A fitted model's guesses for known or invented materials (not simulated directly)

CuFe₄AlS₈ [P4̄], (112) face by ML-r²SCAN -> specific surface energy 0.60 J/m^2
Ca₃AlN₃ [P2₁/c], lithium substitutional on calcium (Li(Ca)) by ML-DD-RSH-CAM (remark: further charges may be stable) -> (0/-) level relative to the valence band maximum 0.89 eV
orthorhombic PtGe(001) on tetragonal BiOCl(001) by ML-r2SCAN+rVV10 with HSE06 band edges (remark: this method failed a lab check) -> Ec − EF at the interface -0.18 eV
melt-quenched amorphous Zr₀.₅₂Y₀.₄₈Ox by an ML model of a learned potential -> volumetric mass density 4.96 g/cm3